Surrogate-model predictions

{"formula": "hexagonal AlB2(0001) on top of rhombohedral CaSnF6(11-20)", "xc": "ML-r2SCAN+rVV10", "remark": "this method failed a lab check: work of separation", "work of separation [J/m^2]": 1.62}
{"formula": "orthorhombic La2TiO5(001) on top of fluorite CaF2(110)", "xc": "ML-r2SCAN+rVV10", "work of separation [J/m^2]": 1.53}